Machine-learning estimates, not calculations

| formula | space group | case | theory | remark | result |
|---|---|---|---|---|---|
| InGaZnO4 | P2/m | Sn on Zn's site next to Ti on In's site, an ordered alloy | ML-predicted HSE06 hybrid DFT | shallow levels aren't counted | E(2+/1+) - E_VBM 2.9 eV |
| GaN | - | defect pair of a Fe interstitial and a F interstitial | ML-predicted HSE06 hybrid DFT | shallow levels aren't counted | E(2+/1+) - E_VBM 0.48 eV |
| ZnTe | - | defect pair of a Te vacancy and La incorporated on the Zn sublattice | ML-predicted HSE06 hybrid DFT | shallow levels aren't counted | E(1+/0) - E_VBM 2.17 eV |
| GaP | - | defect pair of a Cl interstitial and W incorporated on the Ga sublattice | ML-estimated HSE06 hybrid DFT | shallow levels aren't counted | E(0/1−) - E_VBM 1.79 eV |
| monoclinic ZrO2 | P21/c | Mg on Zr's site next to interstitial Fe | estimated HSE06 hybrid DFT | shallow levels aren't counted | E(1+/0) - E_VBM 2.23 eV |
| beta-Ga2O3 | C2/m | Ge on Ga's site next to interstitial Be | ML-estimated HSE06 hybrid DFT | shallow levels aren't counted | E(3+/1+) - E_VBM 3.61 eV |
| hexagonal La2O3 | - | defect pair of a Mn interstitial and an O vacancy | ML-predicted HSE06 hybrid DFT | shallow levels aren't counted | E(5+/4+) - E_VBM 1.87 eV |
| Si | - | defect pair of Mg on a lattice site and Ge on a lattice site | ML-HSE06 hybrid DFT | shallow levels aren't counted | E(1−/2−) - E_VBM 0.73 eV |
| ZnO | - | defect pair of Mo incorporated on the Zn sublattice and Ag incorporated on the Zn sublattice | surrogate HSE06 hybrid DFT | shallow levels aren't counted | E(1+/0) - E_VBM 2.3 eV |
| α-quartz GeO2 | P3121 | In on Ge's site next to P on Ge's site | ML-estimated HSE06 hybrid DFT | shallow levels aren't counted | E(1+/0) - E_VBM 0.68 eV |
| InP | - | defect pair of Ga incorporated on the P sublattice and F incorporated on the P sublattice | ML-HSE06 hybrid DFT | shallow levels aren't counted | E(1+/0) - E_VBM 0.61 eV |
| monoclinic ordered Hf0.5Zr0.5O2 | Pc, #7 | defect pair of Mg incorporated on the Zr sublattice and K incorporated on the Zr sublattice, long-range-ordered alloy | surrogate HSE06 hybrid DFT | shallow levels aren't counted | E(0/1−) - E_VBM 1.21 eV |
| 4H-SiC | - | defect pair of Ga incorporated on the Si sublattice and Ga incorporated on the C sublattice | ML-HSE06 hybrid DFT | shallow levels aren't counted | E(1+/0) - E_VBM 0.66 eV |
| alpha-Al2O3 | R-3c | Ta on Al's site next to Zr on Al's site | estimated HSE06 hybrid DFT | shallow levels aren't counted | E(1−/2−) - E_VBM 7.32 eV |
| monoclinic HfO2 | P2_1/c, #14 | defect pair of a Hf vacancy and Al incorporated on the Hf sublattice | ML-HSE06 hybrid DFT | shallow levels aren't counted | E(1−/3−) - E_VBM 2.05 eV |
| alpha-quartz SiO2 | P3221 | Li on Si's site next to P on Si's site | ML-HSE06 hybrid DFT | shallow levels aren't counted | E(1−/2−) - E_VBM 3.51 eV |